{"compound": "Pd2Ge", "space_group": "Fm-3m", "system": "one palladium and one germanium atom with their lattice sites swapped, charge: 0", "method": "ML-r²SCAN", "close anti-site pair energy [eV]": 2.6}
{"compound": "PdNbF6", "space_group": "Fm-3m", "system": "one palladium and one niobium atom with their lattice sites swapped, charge: 0", "method": "ML-r2SCAN+U", "close anti-site pair energy [eV]": 2.5}
{"compound": "Li2HfTaAl2Pt2", "space_group": "P4/nmm", "system": "one platinum and one hafnium atom with their lattice sites swapped, charge: 0", "method": "ML-r²SCAN", "close anti-site pair energy [eV]": 3.1}
{"compound": "BePt4S5", "space_group": "P42/m", "system": "one beryllium and one sulfur atom with their lattice sites swapped, charge: 0", "method": "ML-r2SCAN+rVV10", "close anti-site pair energy [eV]": 4.1}